Properties predicted by machine learning for materials that may not exist (not simulated directly):

With ML-r2SCAN, we obtain for amorphous SiO2/HfO2 with an oxide layer of 50% Ca and 50% Tl (remark: a learned potential made the glass; this method failed a lab check; the HfO2 is largely crystalline) a change in threshold voltage of -1.025 V. Calculations on amorphous SiO$_2$/HfO$_2$ with a mixed-oxide dipole layer (75% Tb, 25% Sc) with ML-r2SCAN (remark: a learned potential made the glass; this method failed a lab check; the HfO2 is largely crystalline) yield a change in threshold voltage of -0.359 V. With ML-r2SCAN, we obtain for amorphous SiO$_2$/HfO$_2$ with a mixed-oxide dipole layer (75% Al, 25% Te) (remark: a learned potential made the glass; this method failed a lab check; the HfO2 is largely crystalline) a change in threshold voltage of -0.069 V. With ML-r2SCAN, we obtain for amorphous SiO2/HfO2 with an oxide layer of 75% W and 25% Be (remark: a learned potential made the glass; this method failed a lab check; the HfO2 is largely crystalline) a change in threshold voltage of -0.082 V. With ML-r2SCAN, we obtain for SiO$_2$/HfO$_2$ (amorphous, dipole layer: Gd oxide, cation dose: 10.9×10¹⁴/cm²) (remark: a learned potential made the glass; this method failed a lab check; the HfO2 is largely crystalline) a change in threshold voltage of -0.446 V. Calculations on amorphous SiO$_2$/HfO$_2$ with a mixed-oxide dipole layer (75% Ra, 25% Ba) with ML-r2SCAN (remark: a learned potential made the glass; this method failed a lab check; the HfO2 is largely crystalline) yield a change in threshold voltage of -1.224 V. With ML-r2SCAN, we obtain for amorphous SiO$_2$/HfO$_2$ with a mixed-oxide dipole layer (50% Sc, 50% Rb) (remark: a learned potential made the glass; this method failed a lab check; the HfO2 is largely crystalline) a change in threshold voltage of -1.118 V. With ML-r2SCAN, we obtain for amorphous SiO$_2$/HfO$_2$ with a mixed-oxide dipole layer (50% Ra, 50% Yb) (remark: a learned potential made the glass; this method failed a lab check; the HfO2 is largely crystalline) a change in threshold voltage of -0.773 V.